Estimated by a model fitted to DFT

formula, symmetry, system, method, migration barrier [eV]
Al₂O₃, C2/m, "diffusion of interstitial germanium, θ-phase, charge state +2", ML-estimated r²SCAN, 0.84
ZnS, F4̄3m, "sulfur-vacancy-assisted migration of sulfur-site tellurium, zinc-blende, charge state -2", ML-predicted r²SCAN, 3.11
C, Fd3̄m, "diffusion of interstitial yttrium, diamond-cubic, charge state +3", ML-estimated r²SCAN, 2.69
SnO₂, P4₂/mnm, "diffusion of interstitial bismuth, rutile, charge state +5", estimated r²SCAN, 1.68
SiC, F4̄3m, "diffusion of interstitial nickel, 3C, charge state +2", surrogate HSE, 2.9
CdTe, F4̄3m, "diffusion of interstitial tungsten, zinc-blende, charge state 0", ML-r²SCAN, 0.83
InP, F-43m, "Ni migration by the interstitial mechanism, zinc-blende, charge +1", estimated HSE, 0.47
HfO₂, Pca2₁, "oxygen-vacancy-assisted migration of oxygen-site tellurium, polar orthorhombic, charge state +2", ML-r²SCAN, 2.46
TiO₂, P4₂/mnm, "diffusion of interstitial silicon, rutile, charge state 0", estimated HSE, 0.81
ordered Hf₀.₅Zr₀.₅O₂, Pc, "diffusion of interstitial iron, ordered ferroelectric, charge state +4", ML-estimated r²SCAN, 2.48
MgO, Fm3̄m, "diffusion of interstitial chlorine, rock-salt, charge state -1", ML-predicted r²SCAN, 1.08
ZnSe, F4̄3m, "diffusion of interstitial phosphorus, zinc-blende, charge state +1", ML-HSE, 0.79